Rough figures, taken from calculations and perturbed at random

HfO2 (Pca21), Ni migration by the interstitial mechanism, polar orthorhombic, charge +2, unpaired electrons: 2; approximate HSE06; migration barrier height along [0 0 1]: 2.57 eV